Estimated by a model fitted to DFT

The ($\mathrm{K_{i}}$–$\mathrm{F_{N}}$) defect complex in wurtzite gallium(III) nitride [P6$_{3}$mc, no. 186] was studied in estimated HSE06 hybrid DFT, where its complex binding energy ($\mathrm{F_{N}}^{••}$ + $\mathrm{K_{i}}^{•}$ -> ($\mathrm{F_{N}}$–$\mathrm{K_{i}}$)$^{•••}$, energy released on pairing) equals -0.91 eV. The ($\mathrm{Ni_{i}}$–$\mathrm{Sc_{Hf}}$) defect complex in monoclinic hafnia [P2$_{1}$/c, no. 14] was studied in ML-HSE06 hybrid DFT, where its complex binding energy (neutral defects, energy released on pairing) equals 3.34 eV. As on C's site next to Sc on Si's site in 4H-SiC [P63mc] was studied in surrogate HSE06 hybrid DFT, where its complex binding energy ($\mathrm{As_{C}}^{•}$ + $\mathrm{Sc_{Si}}$′ -> ($\mathrm{As_{C}}$–$\mathrm{Sc_{Si}}$)$^{×}$, energy released on pairing) equals 0.57 eV.